Estimated by a model fitted to DFT

When the tetragonal MnGa (001)/cubic HoTl (100) interface is calculated with ML-estimated r²SCAN+rVV10, the work of separation is 2.87 J/m². We ran ML-estimated r²SCAN+rVV10 on the tetragonal Ta₂B (001)/tetragonal ZnGeAs₂ (100) interface (remark: this method failed a lab check: work of separation) and found that its work of separation is 2.83 J/m². We ran ML-estimated r²SCAN+rVV10 on the cubic Ge (100)/cubic MgAl₂O₄ (100) interface and found that its work of separation is 1.48 J/m². When the bcc Nb (110)/hexagonal NiAs (101̄0) interface is calculated with ML-estimated r²SCAN+rVV10, the work of separation is 3.31 J/m². We ran ML-estimated r²SCAN+rVV10 on the rock-salt GdSb (100)/trigonal Ti₆O (101̄0) interface and found that its work of separation is 2.8 J/m². We ran ML-estimated r²SCAN+rVV10 on the body-centered tetragonal In (001)/orthorhombic FeP₂ (010) interface (remark: this method failed a lab check: work of separation) and found that its work of separation is 1.51 J/m². We ran ML-estimated r²SCAN+rVV10 on P6/mmm La10Si8O3(10-10) on Cmcm BaPdS2(010) (remark: this method failed a lab check: work of separation) and found that its work of separation is 1.35 J/m². We ran ML-estimated r²SCAN+rVV10 on Ti (0001)/YTaO₄ (010) (remark: this method failed a lab check: a work of adhesion's change between two substrates) and found that its work of separation is 2.18 J/m². When the cubic Mo₃Ga (100)/δ-Ni₂Si (001) interface is calculated with ML-estimated r²SCAN+rVV10, the work of separation is 4.71 J/m². We ran ML-estimated r²SCAN+rVV10 on the α-Ga (001)/monoclinic As₂Te₃ (001) interface (remark: this method failed a lab check: work of separation) and found that its work of separation is 0.52 J/m². When the TaN (101̄0) [P6̄2m]/orthorhombic ZrTe₅ (021) interface is calculated with ML-estimated r²SCAN+rVV10, the work of separation is 1.84 J/m². We ran ML-estimated r²SCAN+rVV10 on the tetragonal TaP (103)/rhombohedral Ca₂PI (0001) interface (remark: this method failed a lab check: work of separation) and found that its work of separation is 0.23 J/m².